Estimated by a model fitted to DFT

P63/mmc SrIn2P2(0001) on R-3m CuGaO2(01-12); estimated r2SCAN+rVV10; work of separation: 1 J/m²
TiAl(101) on a PbF2(110) substrate; estimated r2SCAN+rVV10 (remark: this method failed a lab check: a work of adhesion's change between two substrates); work of separation: 1.3 J/m²
tetragonal W2B(001) on top of rutile RuO2(101); estimated r2SCAN+rVV10; work of separation: 5.1 J/m²
P3121 GeO2(10-11) on R-3 CrGeTe3(0001); estimated r2SCAN+rVV10; work of separation: 0.4 J/m²
hexagonal YGa2(11-20) on top of fcc Co(111); estimated r2SCAN+rVV10; work of separation: 3.2 J/m²
fcc Pt(100) on top of hexagonal Sc5Si3(10-10); estimated r2SCAN+rVV10; work of separation: 5.4 J/m²
Ir(111) on a TeO2(101) substrate; estimated r2SCAN+rVV10 (remark: this method failed a lab check: a work of adhesion's change between two substrates); work of separation: 0.9 J/m²
orthorhombic NiGe(011) on top of hexagonal LaSeF(10-10); estimated r2SCAN+rVV10 (remark: this method failed a lab check: work of separation); work of separation: 0.4 J/m²
orthorhombic Y3Ge5(001) on top of fcc Pt(100); estimated r2SCAN+rVV10; work of separation: 4.8 J/m²
α2-Ti3Al(10-10) on top of hexagonal Ni3N(10-11); estimated r2SCAN+rVV10; work of separation: 5.1 J/m²
orthorhombic PtSi(100) on top of tetragonal BiOI(001); estimated r2SCAN+rVV10 (remark: this method failed a lab check: work of separation); work of separation: 0.3 J/m²
Fm-3m Cu(110) on Fm-3m RbI(110); estimated r2SCAN+rVV10 (remark: this method failed a lab check: work of separation); work of separation: 0.5 J/m²